Rough figures, taken from calculations and perturbed at random

{"formula": "hexagonal La₂O₃", "case": "migration of the carbon interstitial, charge state -2", "xc": "approximate r2SCAN", "(0 0 1) in-plane migration barrier [eV]": 2.37}
{"formula": "anatase TiO2", "sg": "I41/amd", "case": "Al on Ti's site next to Mg on Ti's site", "xc": "approximate HSE06", "association energy (> 0 is attractive) for E_F = E_v + E_g/2 [eV]": -0.17}